# Output of a DFT surrogate for real and hypothetical materials

Q: What does ML-r2SCAN give for CrN3Sc (P21/m, No. 11) (T = 300 K)?
A: The lattice thermal conductivity without isotope scattering is 17.0 W/(m·K).

Q: What does ML-r2SCAN+rVV10 give for ordered Mg0.5Zn0.5Se (Pmn21, No. 31) (T = 300 K)?
A: The lattice thermal conductivity without isotope scattering is 13.1 W/(m·K).

Q: What does ML-r2SCAN give for Li32Hf3SiO24 (P1)?
A: The κ_L (avg., isotopically pure, 300 K, r2SCAN-BTE) is 3.3 W/(m·K).

Task: estimate the ML-r2SCAN+rVV10 result for Ag2Se4W (P-42m, No. 111) (T = 300 K).
Answer: lattice thermal conductivity without isotope scattering 1.76 W/(m·K)

Q: What does ML-r2SCAN+rVV10 give for LuRbSe3Zn (Cmcm, No. 63) (temperature: 300)?
A: The κ_L (avg., isotopically pure, 300 K, r2SCAN-BTE) is 1.72 W/(m·K).

Q: What does ML-r2SCAN give for Pd2RaS4 (P21/m, No. 11) (T = 300 K)?
A: The lattice thermal conductivity without isotope scattering is 2.96 W/(m·K).

Task: estimate the ML-r2SCAN+rVV10 result for Si3Sb9As3S25 (P21/c) (temperature: 300).
Answer: κ_L (avg., isotopically pure, 300 K, r2SCAN-BTE) 0.67 W/(m·K)

Q: What does ML-r2SCAN+U give for columbite-type nickel niobate (T = 300 K)?
A: The lattice thermal conductivity without isotope scattering is 6.5 W/(m·K).

Q: What does ML-r2SCAN give for CuNb2O6 (copper niobate) (Pmmm, No. 47) (T = 300 K)?
A: The lattice thermal conductivity without isotope scattering is 7.6 W/(m·K).

Q: What does ML-r2SCAN give for Na3PO4 (R3c)?
A: The κ_L (avg., isotopically pure, 300 K, r2SCAN-BTE) is 1.51 W/(m·K).

Q: What does ML-r2SCAN give for AuCrO2 (R-3m, No. 166) (T = 300 K)?
A: The lattice thermal conductivity without isotope scattering is 56 W/(m·K).

Task: estimate the ML-r2SCAN+rVV10 result for BaMo3S3Se6 (R3, No. 146) (T = 300 K).
Answer: lattice thermal conductivity without isotope scattering 1.62 W/(m·K)

Q: What does ML-r2SCAN give for AcLa2S6Sc (P1, No. 1) (T = 300 K)?
A: The lattice thermal conductivity without isotope scattering is 1.36 W/(m·K).

Q: What does ML-r2SCAN+U give for FO2Zn (C2221, No. 20) (T = 300 K)?
A: The lattice thermal conductivity without isotope scattering is 2.53 W/(m·K).

Task: estimate the ML-r2SCAN+D4 result for C9K12O33TeU2 (C2/c, No. 15) (temperature: 300).
Answer: κ_L (avg., isotopically pure, 300 K, r2SCAN-BTE) 0.60 W/(m·K)

Q: What does ML-r2SCAN give for In3S6Y (R3, No. 146)?
A: The κ_L (avg., isotopically pure, 300 K, r2SCAN-BTE) is 2.47 W/(m·K).

Q: What does ML-r2SCAN give for BiIrO6Sr2 (P21/c, No. 14) (T = 300 K)?
A: The lattice thermal conductivity without isotope scattering is 1.71 W/(m·K).

Q: What does ML-r2SCAN give for O2Pa2SSe2 (Pca21, No. 29) (T = 300 K)?
A: The lattice thermal conductivity without isotope scattering is 3.9 W/(m·K).

Task: estimate the ML-r2SCAN+rVV10 result for Li2MgSiTe4 (I-4, No. 82) (temperature: 300).
Answer: κ_L (avg., isotopically pure, 300 K, r2SCAN-BTE) 3.6 W/(m·K)

Task: estimate the ML-r2SCAN+U result for Ba2O6PuY (I4/m, No. 87) (T = 300 K).
Answer: lattice thermal conductivity without isotope scattering 1.97 W/(m·K)

Q: What does ML-r2SCAN give for MgGa2Se4 (Fd-3m) (at 300 K)?
A: The lattice thermal conductivity without isotope scattering is 2.77 W/(m·K).

Q: What does ML-r2SCAN+rVV10 give for MgSnO3 (magnesium metastannate) (R-3, No. 148)?
A: The κ_L (avg., isotopically pure, 300 K, r2SCAN-BTE) is 14.8 W/(m·K).

Task: estimate the ML-r2SCAN+rVV10 result for HgCd4ZnTe2Se4 (C2).
Answer: κ_L (avg., isotopically pure, 300 K, r2SCAN-BTE) 1.30 W/(m·K)

Task: estimate the ML-r2SCAN+rVV10 result for CuGaTe4Tl2 (Fddd, No. 70) (temperature: 300).
Answer: κ_L (avg., isotopically pure, 300 K, r2SCAN-BTE) 0.33 W/(m·K)